Estimated by a model fitted to DFT

* Pm3̄m ScAl₃(111)/Pm3̄m LaB₆(111) interface: estimated r2SCAN+rVV10 work of interfacial separation 2.82 J/m²
* P63mc Ru7B3(10-10) on P-3m1 PtSe2(0001): estimated r2SCAN+rVV10 work of interfacial separation 1.73 J/m²
* P3̄m1 MgBr₂(0001)/R3̄m Sb₂Te₃(0001) interface: estimated r2SCAN+rVV10 work of interfacial separation 0.2 J/m²
* P6₃/mmc Mo₂GaC(0001)/I4₁/a BaAu₂O₄(110) interface: estimated r2SCAN+rVV10 (remark: this method failed a lab check: work of separation) work of interfacial separation 3.87 J/m²
* R3̄m KPrTe₂(101̄4)/P6₃/mmc BaNiO₃(112̄0) interface: estimated r2SCAN+rVV10 work of interfacial separation 1.2 J/m²
* I4₁md NbP(101)/Cmce CoGe₂(110) interface: estimated r2SCAN+rVV10 work of interfacial separation 3.15 J/m²
* Pmn21 Cu2ZnSiS4(110) on R-3m CuInO2(01-12): estimated r2SCAN+rVV10 work of interfacial separation 0.61 J/m²
* Fd3̄m SrPd₂(110)/Fd3̄m ZrW₂(110) interface: estimated r2SCAN+rVV10 work of interfacial separation 4.13 J/m²
* Pt(111) on Hf-ended HfB2(0001) (aluminium diboride structure): estimated r2SCAN+rVV10 (remark: this method has passed no lab check, and failed one on pairs that react) work of separation (WoS) 6.34 J/m²
* Im3̄m Fe(110)/R3̄m LiPb(112̄0) interface: estimated r2SCAN+rVV10 work of interfacial separation 2.09 J/m²
* Pm3̄m NbRh₃(110)/P6₃/mmc Cr₂AlC(0001) interface: estimated r2SCAN+rVV10 work of interfacial separation 5.1 J/m²
* P2₁/m Zn₃Mo₂O₉(001)/R3̄m RbYS₂(0001) interface: estimated r2SCAN+rVV10 work of interfacial separation 0.46 J/m²
* Fm3̄m Co₂FeAl(110)/I4̄2d CuAlSe₂(101) interface: estimated r2SCAN+rVV10 (remark: this method failed a lab check: work of separation) work of interfacial separation 1.58 J/m²
* R-3m Bi2Se3(0001) on R-3m BaSiF6(11-20): estimated r2SCAN+rVV10 work of interfacial separation 0.18 J/m²
* Sc(0001) on a BeAl₂O₄(100) (olivine structure) substrate: estimated r2SCAN+rVV10 (remark: this method failed a lab check: a work of adhesion's change between two substrates) work of separation (WoS) 2.63 J/m²
* P6₃/mmc Ti₃Al(0001)/Pn3̄m Cu₂O(111) interface: estimated r2SCAN+rVV10 (remark: this method failed a lab check: work of separation) work of interfacial separation 4.4 J/m²
* P6₃/mmc Ti(0001)/Fm3̄m KCl(100) interface: estimated r2SCAN+rVV10 (remark: this method failed a lab check: work of separation) work of interfacial separation 0.46 J/m²
* Pnma IrSi(011)/I4/mmm Y₂BiO₂(001) interface: estimated r2SCAN+rVV10 work of interfacial separation 2.83 J/m²
* Pm3̄m Ti₃AlC(100)/Fm3̄m LaS(100) interface: estimated r2SCAN+rVV10 work of interfacial separation 2.1 J/m²
* Sc(0001) on a NbB(010) (CrB structure) substrate: estimated r2SCAN+rVV10 (remark: this method has passed no lab check, and failed one on pairs that react) work of separation (WoS) 3.85 J/m²
* I4/mmm Gd₂BiO₂(001)/I4₁/amd YSi₂(103) interface: estimated r2SCAN+rVV10 work of interfacial separation 2.01 J/m²
* I4̄2d CuAlTe₂(110)/Fm3̄m K₂Te(110) interface: estimated r2SCAN+rVV10 work of interfacial separation 0.5 J/m²
* Fm3̄m Co₂MnSn(100)/Fd3̄m LaMg₂(110) interface: estimated r2SCAN+rVV10 work of interfacial separation 3.16 J/m²
* Fd3̄m ScNi₂(111)/I4̄ Ni₃P(110) interface: estimated r2SCAN+rVV10 work of interfacial separation 3.44 J/m²
* I41/a SrWO4(001) on Pm-3m TlBr(110): estimated r2SCAN+rVV10 work of interfacial separation 0.36 J/m²
* Pm3̄m HoMg(110)/P2/c Lu₂WO₆(001) interface: estimated r2SCAN+rVV10 (remark: this method failed a lab check: work of separation) work of interfacial separation 2.79 J/m²
* Pm3̄m TmAu(100)/Fd3̄m Bi₂Ir₂O₇(100) interface: estimated r2SCAN+rVV10 work of interfacial separation 4.34 J/m²
* Pnma BaCl2(001) on R-3m RbErS2(0001): estimated r2SCAN+rVV10 work of interfacial separation 0.25 J/m²
* Pm-3m ThTe(110) on Pm-3m TiRu(100): estimated r2SCAN+rVV10 work of interfacial separation 3.47 J/m²
* P6₃/mmc Ti(0001)/P6₃mc ZnS(101̄0) interface: estimated r2SCAN+rVV10 (remark: this method failed a lab check: work of separation) work of interfacial separation 2.26 J/m²
* CuAu(101) on a SrMoO₃(110) (cubic perovskite structure) substrate: estimated r2SCAN+rVV10 (remark: this method has passed no lab check, and failed one on pairs that react) work of separation (WoS) 1.25 J/m²
* Im3̄m Cr(111)/Pm3̄m NbO(100) interface: estimated r2SCAN+rVV10 work of interfacial separation 3.62 J/m²